These calculated values have been blurred a little, so none is exact

wurtzite GaN, arsenic on the nitrogen site paired with an extra, interstitial nitrogen atom | approximate HSE06 | fixed-charge binding energy (q = +1) -0.17 eV
α-quartz SiO2, As on Si's site next to B on Si's site | approximate HSE06 (remark: the host may rearrange around As_Si–B_Si(-2)) | binding energy of the complex formed via As_Si(-1) + B_Si(-1) → As_Si–B_Si(-2) -0.47 eV
4H-SiC, nearest-neighbor pair of an O_i interstitial and an O interstitial | approximate HSE06 (remark: O_i–O_i(+2) can rearrange into a lower defect) | location of ε(+2/0) above the valence band edge 0.74 eV
α-Al2O3, Ga on the Al sublattice as a nearest neighbour of an extra O atom between lattice sites | approximate HSE06 | binding energy with the Fermi level at mid-gap -0.19 eV